Estimates, from a fitted model

ML-estimated band-gap energy [eV]:
Na2Ga2GeS4.8Se1.2 3.08
P₉.₃As₀.₇Au₇I 1.00
BaSiH₁.₂F₄.₈ 9.35
MgEu₂S₃ 2.00
SrFBiS₀.₈Se₁.₂ 0.75
Cs₃AsSe₃ 2.38
CsTcO₄ 3.77
HNa2CrO3 2.83
Ga₄NdAgS₈ 2.75
Tl₀.₈₅Cs₀.₁₅PbI₃ 2.20
Ba₃Gd₂Tl₃.₆Li₀.₄O₁₆ 2.56
Ge₀.₉₄Sn₀.₀₆S 1.54
KBaF₃ 10.03
In₀.₁₉Ga₁.₈₁HgSe₄ (I4̄, tetragonal) 1.89
Nb₀.₁Li₀.₉P₂InSe₆ 1.87
WLiO6Sr2.88Ba0.12 3.47
Ba₃S₃BrO₈ 5.07
Cs₂CeY₁₀Zn₈Te₂₆ 1.07
Eu₁.₈₁₂H₂.₆₁₈Br₀.₉₄N₀.₀₆ 2.05
GaZn₃AgTe₅ 1.53
ZnAl₄Sb₄S 1.43
Ca₆SnS₈ 2.93
SnSe₀.₉₅Te₀.₀₅ 0.79
CuWSe₄ 0.89
Li₂ZnGeTe₄ 1.00
Ca3MgCO6 6.25
Si₀.₉Sn₀.₁ 0.88
Li₀.₄₉Zn₀.₅Ge₁.₅Ga₀.₅₁N₃ 3.37
HfS₀.₃Se₁.₇ 1.24
BeH₅Yb 1.97
AsGeNaS₄ 2.46
Ga2GeTa0.2Pb0.8Se6 1.90